hexagonal SrPdO₃ [#186] by ML-r²SCAN (remark: without LO-TO splitting) => highest zone-center phonon frequency 623 cm⁻¹
hexagonal Gd₃Ni₁₃B₂ [#191] by ML-r²SCAN (remark: without LO-TO splitting) => highest zone-center phonon frequency 549 cm⁻¹